Surrogate-model predictions

We ran ML-predicted HSE06 on iron on the hafnium site next to tantalum at a hafnium site in polar orthorhombic HfO2 (remark: shallow levels aren't counted) and found that its location of ε(+1/0) above the valence band edge is 1.18 eV.